Values estimated by a neural network for materials that may not exist (not first-principles results)

Compound; Symmetry; Method; Reflectivity for light of wavelength 550 nm [%]
Y4SnTeS2; P4/mmm; ML-r2SCAN+rVV10; 33.3